Task: estimate the ML-r²SCAN+rVV10 result for 2L-VNi2Te2 (remark: this method failed a lab check).
Answer: work of adhesion 0.381 J m-2

Q: What does ML-r²SCAN+rVV10 give for 2L-Nb2PdTe6 (remark: this method failed a lab check)?
A: The work of adhesion is 0.360 J m-2.

Task: estimate the ML-r²SCAN+rVV10 result for 2L-ScHCl (remark: this method failed a lab check).
Answer: work of adhesion 0.232 J m-2

Q: What does ML-r²SCAN+rVV10 give for bilayer GeTe (remark: this method failed a lab check)?
A: The work of adhesion is 0.343 J m-2.

Task: estimate the ML-r²SCAN+rVV10 result for 2L-SiP2S6 (remark: this method failed a lab check).
Answer: work of adhesion 0.259 J m-2

Task: estimate the ML-r²SCAN+rVV10 result for bilayer GaSnSe (remark: this method failed a lab check).
Answer: work of adhesion 0.258 J m-2

Q: What does ML-r²SCAN+rVV10 give for 2L-In2Ge4O11 (remark: this method failed a lab check)?
A: The work of adhesion is 0.408 J m-2.

Q: What does ML-r²SCAN+rVV10 give for 2L-ZrTe2 (remark: this method failed a lab check)?
A: The work of adhesion is 0.323 J m-2.